Estimated by a model fitted to DFT

ML-r2SCAN+rVV10 predicts that ZrTe5(021) on AgSbF6(110) (remark: this method failed a lab check: work of separation) has a work of separation of 0.32 J/m².
ML-r2SCAN+rVV10 gives Ru2Si(010) on SrSb2O6(10-11) (remark: this method failed a lab check: work of separation) a work of separation of 1.76 J/m².
ML-r2SCAN+rVV10 gives K2PdCl6(111) on Ba2CaWO6(101) a work of separation of 0.82 J/m².
ML-r2SCAN+rVV10 gives Sn(101) on TbPO4(110) (remark: this method failed a lab check: work of separation) a work of separation of 0.39 J/m².
ML-r2SCAN+rVV10 predicts that ZrSi2(010) on Ni2Ge(100) has a work of separation of 4.05 J/m².
ML-r2SCAN+rVV10 gives FeNi3(111) on NdB6(111) a work of separation of 2.97 J/m².
ML-r2SCAN+rVV10 gives ScNi2(110) on TaTe4(100) a work of separation of 2.06 J/m².
ML-r2SCAN+rVV10 gives Zr3AlN(001) on TbAs(100) a work of separation of 2.05 J/m².